Surrogate-model predictions

Q: What does ML-estimated r2SCAN+rVV10 give for P-43m Cu3VS4 (100) with a P4/mbm Nb3Si2 (100) overlayer (remark: this method failed a lab check: work of separation)?
A: The work of separation is 2.19 J/m².

Q: What does ML-estimated r2SCAN+rVV10 give for Pnma Sn2S3 (001) with a P3221 SiO2 (01-11) overlayer?
A: The work of separation is 0.7 J/m².

Q: What does ML-estimated r2SCAN+rVV10 give for P-3m1 Ta2C(0001) on Cmcm TaB(111)?
A: The work of separation is 5.91 J/m².

Q: What does ML-estimated r2SCAN+rVV10 give for Fm-3m GdSb (100) with a Fm-3m TiN (100) overlayer?
A: The work of separation is 1.61 J/m².

Task: estimate the ML-estimated r2SCAN+rVV10 result for Pn-3m SiC2N4 (111) with a R-3c Al2O3 (0001) overlayer.
Answer: work of separation 1.56 J/m²

Q: What does ML-estimated r2SCAN+rVV10 give for P-3m1 HfS2 (0001) with a Pm-3m ScPd3 (111) overlayer (remark: this method failed a lab check: work of separation)?
A: The work of separation is 1.21 J/m².

Task: estimate the ML-estimated r2SCAN+rVV10 result for Fm-3m TaC (100) with a Pm-3n Mo3Ge (100) overlayer.
Answer: work of separation 2.98 J/m²

Task: estimate the ML-estimated r2SCAN+rVV10 result for R-3m KErS2 (10-11) with a R-3m Bi4Se3 (0001) overlayer (remark: this method failed a lab check: work of separation).
Answer: work of separation 0.29 J/m²

Q: What does ML-estimated r2SCAN+rVV10 give for I4/mmm Y2BiO2 (101) with a Pm-3m HfRu (111) overlayer?
A: The work of separation is 2.27 J/m².

Task: estimate the ML-estimated r2SCAN+rVV10 result for Ce(111) on V-ended V3Si(001) (A15 structure) (remark: this method has passed no lab check, and failed one on pairs that react).
Answer: work of separation 3.17 J/m²

Q: What does ML-estimated r2SCAN+rVV10 give for R-3m SrCN2 (01-12) with a P42/mnm RuO2 (100) overlayer (remark: this method failed a lab check: work of separation)?
A: The work of separation is 0.93 J/m².

Q: What does ML-estimated r2SCAN+rVV10 give for P4/nmm LaCuOSe (100) with an I4/mmm In (110) overlayer (remark: this method failed a lab check: work of separation)?
A: The work of separation is 0.68 J/m².

Task: estimate the ML-estimated r2SCAN+rVV10 result for P42/mnm MgF2(100) on P-3m1 SrMg2N2(0001).
Answer: work of separation 0.67 J/m²

Q: What does ML-estimated r2SCAN+rVV10 give for I4/mcm Mo2B (211) with an I4/mcm Mo5Ge3 (110) overlayer?
A: The work of separation is 4.41 J/m².

Task: estimate the ML-estimated r2SCAN+rVV10 result for Pnma Ca2Si (100) with a Fm-3m Th (110) overlayer (remark: this method failed a lab check: work of separation).
Answer: work of separation 1.41 J/m²

Q: What does ML-estimated r2SCAN+rVV10 give for I4/mmm La2O2Te (103) with a Pm-3m AuZn (110) overlayer (remark: this method failed a lab check: work of separation)?
A: The work of separation is 1.09 J/m².